Estimates for ideal, clean interfaces

Task: estimate the ML-estimated r2SCAN+rVV10 result for P21/m PbTi3O7(101) on Pnma YCuS2(001).
Answer: work of interfacial separation 0.52 J/m²

Task: estimate the ML-estimated r2SCAN+rVV10 result for Nb2C(100) [Pnma] on top of Pt2Si(100) [I4/mmm].
Answer: work of interfacial separation 3.36 J/m²

Task: estimate the ML-estimated r2SCAN+rVV10 result for Fm-3m Rh(110) on F-43m AlAs(110) (remark: this method failed a lab check: work of separation).
Answer: work of interfacial separation 3.17 J/m²

Q: What does ML-estimated r2SCAN+rVV10 give for Ni3Si(110) [Pm-3m] on top of Cu(100) [Fm-3m]?
A: The work of interfacial separation is 4.18 J/m².